Approximate values from a learned model for real and hypothetical materials:

Crystal, Theory, Remark, Formation energy [eV/atom]
TiGeMgOx glass (Ti:Ge:Mg = 49:34:17), ML-r²SCAN+rVV10, a learned potential made the glass, -2.70
amorphous Co81Nb19, ML-r2SCAN, a learned potential made the glass, 0.08
"Ca–Mo–Ti–P glass (57 at.% Ca, 11 at.% Mo, 11 at.% Ti and 21 at.% P)", ML-r2SCAN, a learned potential made the glass, -0.31
"Sb–Te–Se glass (50 at.% Sb, 38 at.% Te and 12 at.% Se)", ML-r²SCAN+rVV10, a learned potential made the glass, 0.00
WBAlOx glass (W:B:Al = 56:27:17), ML-r²SCAN+rVV10, a learned potential made the glass, -2.39
"titanium tin hafnium oxide glass (Sn/(Ti+Sn+Hf) = 0.32, Hf/(Ti+Sn+Hf) = 0.31)", ML-r²SCAN+rVV10, a learned potential made the glass, -2.97
amorphous Co90Si10 oxide, ML-r²SCAN+rVV10, a learned potential made the glass, -1.74
"Ca-Si-O-N glass (cation ratio Ca:Si = 57:43, N/(N+O) = 0.62)", ML-r²SCAN+rVV10, a learned potential made the glass, -2.01
SiHfAlOx glass (Si:Hf:Al = 75:18:7), ML-r²SCAN+rVV10, a learned potential made the glass, -3.09
amorphous Mo32Al28Ti24Y16 oxide, ML-r²SCAN+rVV10, a learned potential made the glass, -3.01
"Hf-Si-Mg-Al-O-N glass (cation ratio Hf:Si:Mg:Al = 58:26:12:4, N/(N+O) = 0.45)", ML-r²SCAN+rVV10, a learned potential made the glass, -2.51
amorphous Ti76Bi24 oxide, ML-r²SCAN+rVV10, a learned potential made the glass, -2.90
SiSrAlOx glass (Si:Sr:Al = 79:12:9), ML-r²SCAN+rVV10, a learned potential made the glass, -3.05
SiBAlOx glass (Si:B:Al = 77:19:4), ML-r²SCAN+rVV10, a learned potential made the glass, -2.90
TiSiAlOx glass (Ti:Si:Al = 78:19:3), ML-r²SCAN+rVV10, a learned potential made the glass, -3.21
amorphous Al45Si41Mg14 oxide, ML-r²SCAN+rVV10, a learned potential made the glass, -3.07
BiTaOx glass (Bi:Ta = 59:41), ML-r²SCAN+rVV10, a learned potential made the glass, -2.20
"Sr–H glass (89 at.% Sr and 11 at.% H, 2.263 g/cm3)", ML-r²SCAN+rVV10, a learned potential made the glass, -0.02
amorphous Al39La31Hf30 oxide, ML-r²SCAN+rVV10, a learned potential made the glass, -3.58
ScZrSiOx glass (Sc:Zr:Si = 63:33:4), ML-r²SCAN+rVV10, a learned potential made the glass, -3.71
InHfAlSiOx glass (In:Hf:Al:Si = 55:20:20:5), ML-r²SCAN+rVV10, a learned potential made the glass, -2.55
"Fe–Ni–B glass (56 at.% Fe, 29 at.% Ni and 15 at.% B)", ML-r2SCAN, a learned potential made the glass, 0.02
"Fe–Hf–B–Te glass (49 at.% Fe, 5 at.% Hf, 28 at.% B and 18 at.% Te)", ML-r2SCAN, a learned potential made the glass, 0.05
amorphous Cu59Au15Ge21P5, ML-r2SCAN, a learned potential made the glass, 0.08